amorphous lanthanum yttrium aluminum oxynitride (La0.86Y0.11Al0.03O0.863N0.425) was studied in ML-DFT-r2SCAN (remark: a learned potential made the glass), where its ΔE_form equals -2.4 eV atom⁻¹. ZrPbAs (P4/nmm) was studied in ML-DFT-r2SCAN, where its elastic shear modulus equals 43 GPa. amorphous Se0.49Te0.41As0.1 was studied in ML-r²SCAN+rVV10 (remark: a learned potential made the glass), where its Young modulus equals 16 GPa. Within ML-r²SCAN+rVV10 with HSE06 band edges, the ZrS3 monolayer/Sc(10-10) interface (remark: this method failed a lab check) is found to have a Schottky barrier to the conduction band of 0.0 eV.